Output of a DFT surrogate (not calculations).

[ML-DFT (r2SCAN)] Al₇VSi₈O₂₈ (010) surface (P1, triclinic): surface energy σ = 1.32 J/m²
[ML-DFT (r2SCAN)] Y6Al2SiSe14 (P3): G-modulus = 26.5 GPa